- YScO3/AgNbO3 heterostructure, coherently strained to (001)-oriented SrTiO3: an ML model of a dielectric-dependent hybrid + spin-orbit coupling (remark: this method failed a lab check) barrier height for electrons going from YScO3 to AgNbO3 -3.73 eV